Estimates, from a fitted model

# ML-estimated Debye temperature θ_D [K]; ML-estimated melting point [K]; ML-estimated compression modulus [GPa]; ML-estimated thermal conductivity κ [W/(m K)]
LuCoO: 330, 1967, 160, 8.1
PtSe0.85S0.15: 210, 1395, 120, 5.3
OsPbMn2: 220, 1421, 110, 6.4
Re2Pt2Ba (space group P2_1/m, No. 11): 190, 1955, 140, 7.0
V2Ta2Si2: 450, 2540, 210, 18.9
Er3Bi4Pt3: 180, 1591, 110, 2.37
Ce0.53La0.47O1.75: 410, 2542, 150, 5.5
Cd3LaP: 220, 1167, 59, 4.20
Zn4Sb6Pd7: 220, 1088, 100, 26.8
HfRh2Fe2 (space group P4/nmm, No. 129): 300, 1751, 190, 15.8
Al1.6Co0.4: 530, 1220, 110, 22.1
DyTlCu4: 270, 1204, 100, 1.88
V0.9Te0.1: 400, 1924, 160, 9.9
Ag2CdY: 210, 1188, 78, 29.8
Na2Sb2SnS7: 210, 788, 25, 0.87
CsBa2: 76, 683, 5.2, 3.79